Surrogate-model predictions

[ML-estimated r2SCAN+rVV10] cubic SrPd2 (110)/fcc Au (100) junction: work per unit area to separate the interface into two free surfaces = 2.48 J/m2